## tetragonal MnCaSr₃Te₄S in I4̄, No. 82
ML-r2SCAN and PBEsol+U results
largest clamped film e31f: 0.31 C/m²

## trigonal PtIrMo₂U₂O₁₆ in P3, No. 143
ML-r²SCAN results
largest clamped film e31f: 0.5 C/m²

## monoclinic ZnMgCa₂GeSe₇ in P2₁, No. 4
ML-r2SCAN+rVV10 and r2SCAN results
largest clamped film e31f: 0.5 C/m²

## Zr8Ga3Sn4GePt8 in I-42d
ML-r²SCAN results
largest clamped film e31f: 0.12 C/m²